LaScO3 (Ibca)
functional: ML-r2SCAN
stiffness matrix element C11: 229 GPa

MgNiSiGa (P4/nmm, tetragonal)
functional: ML-r2SCAN
stiffness matrix element C11: 160 GPa

Y2Li3PdAs4 (P-4m2, tetragonal)
functional: ML-r2SCAN
stiffness matrix element C11: 116 GPa

Tb4Si8Ni12PPd (Amm2, orthorhombic)
functional: ML-r2SCAN
stiffness matrix element C11: 263 GPa